Machine-learning estimates, not calculations

At the ML-r2SCAN+rVV10 level, a rhombohedral LiCoO₂(0001)/orthorhombic LaGaO₃(110) stack shows a work of separation of 1.7 J/m².